Estimated by a model fitted to DFT

rhombohedral LaAlO3 (R-3c), C on O's site next to Mg on Al's site; ML-predicted HSE06 (remark: shallow levels aren't counted); (3+/+) defect level above the top of the valence band: 2.7 eV